At the ML-DFT (r2SCAN) level, the crystalline MoInN₂/amorphous HfO₂ interface (remark: a learned potential made the glass; this method failed a lab check) shows an effective workfunction Φ_eff of 4.02 eV.